Machine-learning estimates, not calculations

[surrogate r2SCAN+rVV10] Mg (10-10) [P63/mmc]/Cu2MgSiSe4 (010) [Pmn21] (remark: this method failed a lab check: work of separation): work of separation W_sep = 0.7 J/m²
[surrogate r2SCAN+rVV10] P-6m2 MoP(10-11) on Fm-3m PbSe(110) (remark: this method failed a lab check: work of separation): work of separation W_sep = 1.6 J/m²
[surrogate r2SCAN+rVV10] Os (0001) [P63/mmc]/AlTaO4 (010) [Pbcn] (remark: this method failed a lab check: work of separation): work of separation W_sep = 1.5 J/m²
[surrogate r2SCAN+rVV10] Na (110) on ZnAl2O4 (001) (spinel structure) (remark: this method failed a lab check: a work of adhesion's change between two substrates): work of separation W_sep = 1.1 J/m²
[surrogate r2SCAN+rVV10] NiB (010) [Cmcm]/BaAg5 (10-10) [P6/mmm]: work of separation W_sep = 1.9 J/m²
[surrogate r2SCAN+rVV10] ZnSe (111)B [F-43m]/Th2N2Te (101) [I4/mmm]: work of separation W_sep = 1.3 J/m²
[surrogate r2SCAN+rVV10] Cu2GeTe3 (010) [Imm2]/BaNbO3 (100) [Pm-3m]: work of separation W_sep = 1 J/m²
[surrogate r2SCAN+rVV10] MoP (10-10) [P-6m2]/SrMg2N2 (0001) [P-3m1] (remark: this method failed a lab check: work of separation): work of separation W_sep = 1.7 J/m²
[surrogate r2SCAN+rVV10] Ru5Si3 (010) [Pbam]/Ru (10-10) [P63/mmc]: work of separation W_sep = 4.8 J/m²
[surrogate r2SCAN+rVV10] LaYO3 (001) [Pnma]/ZnSnAs2 (110) [I-42d]: work of separation W_sep = 1.1 J/m²
[surrogate r2SCAN+rVV10] Cu (111) [Fm-3m]/Sr2PdO3 (001) [Immm] (remark: this method failed a lab check: work of separation): work of separation W_sep = 0.8 J/m²
[surrogate r2SCAN+rVV10] FeNi3 (111) [Pm-3m]/BN (111)B [F-43m] (remark: this method failed a lab check: work of separation): work of separation W_sep = 3.1 J/m²
[surrogate r2SCAN+rVV10] AuBr (001) [P42/ncm]/GaP (110) [F-43m]: work of separation W_sep = 0.2 J/m²
[surrogate r2SCAN+rVV10] Cu3Sn (100) [Pmmn]/GaF3 (01-12) [R-3c] (remark: this method failed a lab check: work of separation): work of separation W_sep = 0.5 J/m²
[surrogate r2SCAN+rVV10] NbPd3 (101) [I4/mmm]/ScSi (111) [Cmcm]: work of separation W_sep = 3.2 J/m²
[surrogate r2SCAN+rVV10] La (111) [Fm-3m]/LaPt2 (111) [Fd-3m]: work of separation W_sep = 2.6 J/m²
[surrogate r2SCAN+rVV10] ZrGe2 (010) [Cmcm]/HfH2 (101) [I4/mmm]: work of separation W_sep = 2.6 J/m²
[surrogate r2SCAN+rVV10] CsCuO (100) [Cmcm]/Y2Ti2O7 (100) [Fd-3m]: work of separation W_sep = 1 J/m²
[surrogate r2SCAN+rVV10] LaSn3 (110) [Pm-3m]/YB4 (001) [P4/mbm]: work of separation W_sep = 2.5 J/m²
[surrogate r2SCAN+rVV10] I4/mcm W5Si3(100) on P-421m BaS3(001) (remark: this method failed a lab check: work of separation): work of separation W_sep = 1.9 J/m²
[surrogate r2SCAN+rVV10] Ni2Ge (001) [Pnma]/NbN (10-10) [P-6m2]: work of separation W_sep = 2.5 J/m²
[surrogate r2SCAN+rVV10] Cmcm NbB(111) on Fm-3m SrSe(100) (remark: this method failed a lab check: work of separation): work of separation W_sep = 1.2 J/m²
[surrogate r2SCAN+rVV10] Mg (10-10) [P63/mmc]/TaAs (001) [I41md]: work of separation W_sep = 2.7 J/m²
[surrogate r2SCAN+rVV10] Na (111) [Im-3m]/W (100) [Pm-3n]: work of separation W_sep = 1.6 J/m²